{"formula": "(0001) trigonal HfTa5C3 surface", "sg": "#157", "xc": "ML-r2SCAN meta-GGA", "surface energy per unit area [J m-2]": 2.8}
{"formula": "(102) orthorhombic NbCuAuAl surface", "sg": "#47", "xc": "ML-r2SCAN meta-GGA", "surface energy per unit area [J m-2]": 1.9}
{"formula": "BaMnCl4", "sg": "I41/amd", "case": "(112) surface", "xc": "ML-r2SCAN+U+rVV10", "surface energy per unit area [J m-2]": 0.3}
{"formula": "Ir2NiAlAs2", "sg": "I-42d", "case": "(213) surface", "xc": "ML-r2SCAN meta-GGA", "surface energy per unit area [J m-2]": 1.3}
{"formula": "(11-20) rhombohedral Ga9Al3O17 surface", "sg": "#160", "xc": "ML-r2SCAN meta-GGA", "surface energy per unit area [J m-2]": 1.3}
{"formula": "(10-1) double perovskite Ca2MgWO6 surface", "xc": "ML-r2SCAN meta-GGA", "surface energy per unit area [J m-2]": 1.4}
{"formula": "(111) tetragonal Y2MnZn10Pd7 surface", "sg": "#83", "xc": "ML-r2SCAN meta-GGA", "surface energy per unit area [J m-2]": 1.4}
{"formula": "(10-12) hexagonal ScV2Ti3 surface", "sg": "#194", "xc": "ML-r2SCAN meta-GGA", "surface energy per unit area [J m-2]": 1.8}
{"formula": "(211) cubic Ti6IrSi surface", "sg": "#200", "xc": "ML-r2SCAN meta-GGA", "surface energy per unit area [J m-2]": 2.1}
{"formula": "Na3O(N3)", "sg": "P4/mbm", "case": "(101) surface", "xc": "ML-r2SCAN+rVV10", "surface energy per unit area [J m-2]": 0.4}
{"formula": "(010) orthorhombic Ba3In2Te2S4 surface", "sg": "#44", "xc": "ML-r2SCAN meta-GGA", "surface energy per unit area [J m-2]": 0.3}
{"formula": "(110) cubic SrCa4Th31In2 surface", "sg": "#221", "xc": "ML-r2SCAN meta-GGA", "surface energy per unit area [J m-2]": 1.1}